# A fitted model's guesses for possibly hypothetical materials

orthorhombic Ca4NPTe in Cmcm, No. 63, (P_Te + Te_P) defect complex, charge: 0
functional: ML-r2SCAN+rVV10
formation energy of a pair of neighbouring anti-site defects: 0.02 eV

trigonal ordered Cs0.5Rb0.5PbAs in P3m1, No. 156
functional: ML-DD-r2SCANH with spin-orbit coupling
estimated E_gap: 0.75 eV

amorphous S-As-Se (42 at.% As and 12 at.% Se, balance S)
functional: ML-HSE06
remark: a learned potential made the glass
estimated band gap (tail states excluded): 2.51 eV

orthorhombic AsLiMoSe2 in Cmc21, No. 36
functional: ML-r2SCAN
bulk elastic modulus: 46.9 GPa

C2/m Al2O3(100)/Pnma AlO2H(100) heterostructure
functional: ML-r2SCAN+rVV10 with HSE06 band edges
VBO (Al2O3 relative to AlO2H): 0.63 eV

P21/m Zn3Mo2O9(001)/Fd-3m Si(111) heterostructure, coincidence cell 2
functional: ML-r2SCAN+rVV10 with HSE06 band edges
VBO (Zn3Mo2O9 relative to Si): -2.68 eV

hexagonal Al3IrNi2Y3 in P-62m, No. 189
functional: ML-r2SCAN
estimated E_gap: 0.00 eV

monoclinic MoO28PaTa3Y11 in P2, No. 3
functional: ML-r2SCAN
εs: 17.7

monoclinic CuLa2O6Si in P21/c, No. 14, neutral copper vacancy, μ_Cu at the Cu-rich limit
functional: ML-r2SCAN+U
defect formation energy: 2.18 eV

amorphous tantalum boron oxide (Ta0.61B0.39O2.11)
functional: ML-r2SCAN+rVV10
remark: a learned potential made the glass
formation energy E_f: -2.84 eV/atom

monoclinic Cl11CsPb5 in C2/m, No. 12
functional: ML-r2SCAN and r2SCAN+rVV10
εs: 26.2

CdMgTe (Cd content 75%)–InAlSb (In content 75%) heterointerface grown on InSb(001)
functional: ML-HSE06 + spin-orbit coupling
remark: this method failed a lab check
VBO (Cd0.75Mg0.25Te relative to In0.75Al0.25Sb): -0.79 eV

Ca2ZrS4 in Cmmm, (201) surface, from the bulk band edges
functional: ML-r2SCAN
ionization energy: 5.51 eV

amorphous Si30Te61S9
functional: ML-HSE06
remark: a learned potential made the glass
estimated band gap (tail states excluded): 1.86 eV

Sc2V2B2CO9 in P3
functional: ML-HSEsol
electronic dielectric constant: 4.47

trigonal AgAsO6Te in P-31c, No. 163, tungsten incorporated on the arsenic sublattice
functional: ML-HSE06
remark: further charges may be stable
(+/0) CTL above the VBM: 1.54 eV

BaSrMgO3 in P1
functional: ML-DD-RSH-CAM
estimated E_gap: 6.21 eV

Ca(111) on VC(110) (rock salt structure)
functional: ML-r2SCAN+rVV10
remark: this method failed a lab check
work of separation W_sep: 3.06 J m⁻²

tetragonal C16H16BLiO20 in I-4, No. 82
functional: ML-r2SCAN+rVV10
hole mass: 15.4 m_e

Sr3CrO4 in Pmmm
functional: ML-r2SCAN
formation energy per atom: -2.72 eV/atom

β-AlGaO3–β-(In0.125Ga0.875)2O3 heterointerface grown on β-Al1.5Ga0.5O3(010)
functional: an ML model of a dielectric-dependent hybrid + spin-orbit coupling
remark: this method failed a lab check
VBO (β-AlGaO3 relative to β-In0.25Ga1.75O3): -0.04 eV

BeGeS2Cl2 in Aea2, (131) surface
functional: ML-r2SCAN
ionization energy: 6.98 eV

S solute in Pd at 850 K
functional: ML-r2SCAN
GB segregation free energy: -1.03 eV

Ru3Ni on amorphous ZrO2
functional: ML-r2SCAN
remark: a learned potential made the glass
unrelaxed interfacial separation energy per unit area: 2.05 J m⁻²